Values estimated by a neural network for possibly hypothetical materials.

We ran ML-HSE on C12H12CdO6 (space group C222_1, orthorhombic) and found that its estimated band gap is 4.4 eV. When Li2Fe(CO3)2 (space group P2_1/c, monoclinic) is calculated with ML-HSE, the estimated band gap is 4.0 eV. When ordered BeCd3.5Hg0.5S5 (space group P2_1/m, monoclinic) is calculated with ML-DD-r²SCANH with spin-orbit coupling, the estimated band gap is 2.6 eV. We ran ML-GW (G0W0 from r²SCAN) on Hg4TeS3 (space group Pm) and found that its estimated band gap is 0.3 eV.